Machine-learning estimates, not calculations

| crystal | theory | remark | work of separation [J/m²] |
|---|---|---|---|
| Bi2MgO6(100) grown on LiOH(001) | ML-estimated r2SCAN+rVV10 | - | 0.34 |
| Pm-3m ThTe(110) on I-42d ZnGeAs2(110) | ML-estimated r2SCAN+rVV10 | this method failed a lab check: work of separation | 1.71 |
| TiRu(110) grown on In2Si2O7(110) | ML-estimated r2SCAN+rVV10 | this method failed a lab check: work of separation | 2.66 |
| Lu(0001) grown on FePd(001) | ML-estimated r2SCAN+rVV10 | - | 4.07 |
| NbTe4(100) grown on Co2MnSi(110) | ML-estimated r2SCAN+rVV10 | - | 1.38 |
| Pt2Si3(10-10) grown on In(110) | ML-estimated r2SCAN+rVV10 | - | 1.41 |
| I4/mmm In(101) on Pm-3m SrMg(111) | ML-estimated r2SCAN+rVV10 | - | 1.58 |
| MgIn2S4(100) grown on SnO(001) | ML-estimated r2SCAN+rVV10 | - | 0.28 |